Machine-learning estimates, not calculations

With ML-estimated r2SCAN+rVV10, we obtain for MoC(10-10) on Ag4SiO4(111) (remark: this method failed a lab check: work of separation) a separation work of 1.54 J m-2.

With ML-estimated r2SCAN+rVV10, we obtain for Pm-3m TaIr3(100) on Pm-3m CsPbCl3(100) (remark: this method failed a lab check: work of separation) a separation work of 1.66 J m-2.

Calculations on Fm-3m LaSe(100) on Cmcm KCuO2(010) with ML-estimated r2SCAN+rVV10 (remark: this method failed a lab check: work of separation) yield a separation work of 2.47 J m-2.

Calculations on Bi2MgO6(110) on AlGaAs2(100) [zincblende (110)] with ML-estimated r2SCAN+rVV10 yield a separation work of 3.85 J m-2.

With ML-estimated r2SCAN+rVV10, we obtain for Fe3Al(100) on Ca4P2O(001) (remark: this method failed a lab check: work of separation) a separation work of 1.61 J m-2.

Calculations on P-62m Pt2Ge(10-10) on I41/amd LuPO4(100) with ML-estimated r2SCAN+rVV10 (remark: this method failed a lab check: work of separation) yield a separation work of 0.6 J m-2.

Calculations on Th(100) on TiNiSn(100) with ML-estimated r2SCAN+rVV10 (remark: this method failed a lab check: work of separation) yield a separation work of 2.61 J m-2.

With ML-estimated r2SCAN+rVV10, we obtain for the PbO(001)–Fe(110) interface (remark: this method failed a lab check: a work of adhesion's change between two substrates) an ideal work of separation (W_sep) of 1.08 J m-2.

With ML-estimated r2SCAN+rVV10, we obtain for YRh2(111) on ZrNi3(0001) a separation work of 3.92 J m-2.

Calculations on YTaO4(010) on GdNbO4(010) with ML-estimated r2SCAN+rVV10 yield a separation work of 2.09 J m-2.

With ML-estimated r2SCAN+rVV10, we obtain for LiPd(10-10) on PtSi(101) a separation work of 3.35 J m-2.

Calculations on the RhSi(001)–Ca(001) interface with ML-estimated r2SCAN+rVV10 (remark: this method has passed no lab check, and failed one on pairs that react) yield an ideal work of separation (W_sep) of 2.44 J m-2.

Calculations on R-3 ZnPdF6(01-12) on P-31m BaSb2O6(10-11) with ML-estimated r2SCAN+rVV10 yield a separation work of 0.58 J m-2.

Calculations on C2/m Ni3Sn4(20-1) on Fm-3m Au(111) with ML-estimated r2SCAN+rVV10 yield a separation work of 2.08 J m-2.

With ML-estimated r2SCAN+rVV10, we obtain for trigonal Si3N4(10-10) on MgAl2O4(110) a separation work of 2.97 J m-2.

Calculations on Pm-3m VTc(110) on C2/m TiO(001) with ML-estimated r2SCAN+rVV10 yield a separation work of 3.66 J m-2.

With ML-estimated r2SCAN+rVV10, we obtain for Zr5Te6(10-11) on SrTl(110) a separation work of 0.82 J m-2.

Calculations on TmAu(110) on HfB12(110) with ML-estimated r2SCAN+rVV10 yield a separation work of 3.51 J m-2.

With ML-estimated r2SCAN+rVV10, we obtain for In(110) on Hf2Ge(101) a separation work of 2.14 J m-2.

With ML-estimated r2SCAN+rVV10, we obtain for SrPd2(111) on Sr(0001) a separation work of 1.53 J m-2.

With ML-estimated r2SCAN+rVV10, we obtain for R-3m Bi(0001) on C2/c YNbO4(010) (remark: this method failed a lab check: work of separation) a separation work of 0.33 J m-2.

With ML-estimated r2SCAN+rVV10, we obtain for Ca2SiO4(110) on InI(001) a separation work of 0.83 J m-2.

Calculations on TiIr3(110) on NiB(010) with ML-estimated r2SCAN+rVV10 yield a separation work of 4.05 J m-2.

With ML-estimated r2SCAN+rVV10, we obtain for PtAs2(110) on Zn2SnO4(010) [spinel (110)] a separation work of 2.04 J m-2.